Surrogate-model predictions

Q: What does ML-r2SCAN+rVV10 give for F-43m BAs(110) on Pna21 BiInO3(100)?
A: The interface separation energy is 1.73 J m-2.

Q: What does ML-r2SCAN+rVV10 give for a CrB-type tantalum monoboride (010)/orthorhombic yttrium fluoride (010) junction (remark: this method failed a lab check: work of separation)?
A: The interface separation energy is 1.23 J m-2.

Q: What does ML-r2SCAN+rVV10 give for Pm-3m AuZn(100) on P-4m2 HgCdTe2(100) [zincblende (110)] (remark: this method failed a lab check: work of separation)?
A: The interface separation energy is 1.19 J m-2.

Q: What does ML-r2SCAN+rVV10 give for an orthorhombic lithium triborate (100)/cubic barium zirconate (110) junction?
A: The interface separation energy is 1.5 J m-2.

Task: estimate the ML-r2SCAN+rVV10 result for P6/mmm NbB2(11-20) on I41/amd Sn(100).
Answer: interface separation energy 2.02 J m-2

Task: estimate the ML-r2SCAN+rVV10 result for a B2 HoRh(110)/tetragonal iron platinum (101) junction.
Answer: interface separation energy 3.33 J m-2

Task: estimate the ML-r2SCAN+rVV10 result for a hexagonal vanadium aluminum carbide (0001)/orthorhombic PtGeSe(010) junction (remark: this method failed a lab check: work of separation).
Answer: interface separation energy 3.06 J m-2

Q: What does ML-r2SCAN+rVV10 give for a marcasite-type copper diselenide (010)/monoclinic niobium ditelluride (20-1) junction?
A: The interface separation energy is 0.33 J m-2.

Q: What does ML-r2SCAN+rVV10 give for a fcc platinum(100)/orthorhombic BaPd(010) junction?
A: The interface separation energy is 2.54 J m-2.

Task: estimate the ML-r2SCAN+rVV10 result for a B27-TiB(101)/cubic barium stannate (100) junction (remark: this method failed a lab check: work of separation).
Answer: interface separation energy 3.63 J m-2

Q: What does ML-r2SCAN+rVV10 give for P63/mmc Ru(0001) on I4/m Hf5Te4(110)?
A: The interface separation energy is 2.48 J m-2.

Q: What does ML-r2SCAN+rVV10 give for Fd-3m PrMg2(111) on Fm-3m Pt(111)?
A: The interface separation energy is 4.33 J m-2.

Q: What does ML-r2SCAN+rVV10 give for a cubic lanthanum(111)/monoclinic Hf2Te(100) junction?
A: The interface separation energy is 1.89 J m-2.

Task: estimate the ML-r2SCAN+rVV10 result for a pyrite-type palladium diantimonide (100)/antiperovskite Ti3InN(100) junction.
Answer: interface separation energy 2.14 J m-2

Q: What does ML-r2SCAN+rVV10 give for a rock-salt mercury polonide (100)/orthorhombic YGe3(010) junction?
A: The interface separation energy is 1.95 J m-2.

Q: What does ML-r2SCAN+rVV10 give for a monoclinic tantalum diarsenide (20-1)/tetragonal copper dialuminide (211) junction?
A: The interface separation energy is 1.96 J m-2.

Q: What does ML-r2SCAN+rVV10 give for a rock-salt indium monotelluride (110)/chalcopyrite copper indium telluride (110) junction (remark: this method failed a lab check: work of separation)?
A: The interface separation energy is 0.66 J m-2.

Q: What does ML-r2SCAN+rVV10 give for I4/mmm Hf3Te2(001) on I4/mmm Ba4As2O(001) (remark: this method failed a lab check: work of separation)?
A: The interface separation energy is 0.5 J m-2.

Task: estimate the ML-r2SCAN+rVV10 result for Cmce Ga(100) on P63/mmc TaS2(0001).
Answer: interface separation energy 0.85 J m-2

Task: estimate the ML-r2SCAN+rVV10 result for a fcc rhodium(100)/L12 NbIr3(111) junction.
Answer: interface separation energy 5.32 J m-2

Task: estimate the ML-r2SCAN+rVV10 result for a tetragonal BaZrN2(001)/rock-salt magnesium oxide (100) junction.
Answer: interface separation energy 0.69 J m-2

Q: What does ML-r2SCAN+rVV10 give for a tetragonal CuMnAs(001)/B27-TiB(001) junction?
A: The interface separation energy is 3.84 J m-2.

Q: What does ML-r2SCAN+rVV10 give for an orthorhombic titanium monosilicide (001)/tetragonal tin(100) junction?
A: The interface separation energy is 1.71 J m-2.

Q: What does ML-r2SCAN+rVV10 give for a cubic sodium fluoride (100)/cubic Sc4C3(100) junction?
A: The interface separation energy is 1.05 J m-2.

Task: estimate the ML-r2SCAN+rVV10 result for a trigonal AgScSe2(10-12)/rhombohedral KLaO2(0001) junction.
Answer: interface separation energy 0.3 J m-2

Q: What does ML-r2SCAN+rVV10 give for P21/m TaSe3(001) on R-3m GaGeTe(0001) (remark: this method failed a lab check: work of separation)?
A: The interface separation energy is 0.28 J m-2.

Task: estimate the ML-r2SCAN+rVV10 result for vanadium(110)/Ta-terminated ε-TaN-type tantalum nitride (0001) (remark: this method has passed no lab check, and failed one on pairs that react).
Answer: work of interfacial separation per unit area 5.52 J m-2

Q: What does ML-r2SCAN+rVV10 give for P6/mmm ZrB2(0001) on Pm-3m TmAu(110)?
A: The interface separation energy is 3.61 J m-2.

Task: estimate the ML-r2SCAN+rVV10 result for a hexagonal tungsten diselenide (0001)/perovskite lanthanum rhodate (001) junction.
Answer: interface separation energy 0.41 J m-2

Task: estimate the ML-r2SCAN+rVV10 result for a β-Ta2N(0001)/orthorhombic Ba5Sb4(201) junction (remark: this method failed a lab check: work of separation).
Answer: interface separation energy 2.21 J m-2

Task: estimate the ML-r2SCAN+rVV10 result for an α-MoB(001)/cubic zinc ferrite (100) junction (remark: this method failed a lab check: work of separation).
Answer: interface separation energy 2.35 J m-2

Task: estimate the ML-r2SCAN+rVV10 result for P4/nmm LaSF(101) on Pnma Sb2Se3(101).
Answer: interface separation energy 0.87 J m-2